Approximate values: calculated results with some random noise added.

For an InSe (0001) [P63/mmc]/orthorhombic AlGaN2 (010) [wurtzite (10-10)] heterostructure, the approximate r2SCAN+rVV10 with HSE06 band edges valence offset (film less substrate) is about 0.66 eV.
Approximate r2SCAN+rVV10 with HSE06 band edges hole barrier from the lower sheet into the upper for 1L-CdPSe3/1L-ZrNI (remark: this method failed a lab check: barrier for holes): 0.9 eV.
According to approximate r²SCAN, the energy relative to the main interface site (in place of Ga, in the interior of In0.5Ga0.5As) for germanium sitting on gallium or indium sites where the In0.5Ga0.5As layer meets the underlying InP(001) (1.43×10¹⁴ cm⁻²) equals 0.03 eV.
The hole barrier from the first layer into the second that approximate HSE06 + spin-orbit coupling assigns to AlAs/Al0.625Ga0.375As grown on GaAs(001) is -0.11 eV.
The segregation energy (from the interior of Ge) that approximate HSE06 assigns to H (interstitial) at the boundary between the GaAs layer and the underlying Ge(001) (1.55×10¹⁴ cm⁻²) (remark: another sort of site lies lower) is -0.13 eV.
If approximate r2SCAN+rVV10 is used for tetragonal PaAs2 (001) on a monoclinic Al2O3 (100) substrate (remark: this method failed a lab check: work of separation), the resulting work of separation is 0.39 J/m².
If you need the unrelaxed work of separation for TaS2/single-layer BiOI, approximate r2SCAN+rVV10 gives about 0.03 J/m².
What does approximate dielectric-dependent hybrid + spin-orbit coupling give for the electron barrier from the first layer into the second of KNbO3/Ba0.5Ca0.5TiO3 on KNbO3(001) (remark: this method failed a lab check: barrier for electrons)? about 0.34 eV.
For the binding energy (positive if they attract) (Ca_Al(-1) + La_Al(0) → Ca_Al–La_Al(-1)) of the La_Al–Ca_Al center in alpha-aluminium oxide, approximate PBE0 yields -0.3 eV.
The unrelaxed work of separation obtained with approximate r²SCAN for largely disordered IrSr on an Al2O3 substrate, with 4.5 interfacial O atoms per nm² (remark: a learned potential made the glass) is 2.70 J/m².
The segregation energy (from the interior of Si0.5Ge0.5) for O (interstitial) at the boundary between the Si0.5Ge0.5 layer and the underlying Si(111) (1.95×10¹⁴ cm⁻²) (remark: the alloy is an ordered stand-in), according to approximate HSE06, is about 0.0 eV.
Method: approximate r2SCAN+rVV10 with HSE06 band edges; property: conduction offset (film less substrate); structure: a tetragonal SnO2 (100)/hexagonal MoTe2 (0001) heterostructure; value: -1.59 eV.
In this work, the energy relative to the main interface site (as an interstitial, in the interior of Si0.75Ge0.25) for F as an interstitial at the interface of Si0.75Ge0.25 on Si(001) (1.69×10¹⁴ per cm²) (remark: the alloy is an ordered stand-in) at the approximate r²SCAN level is about 0.0 eV.
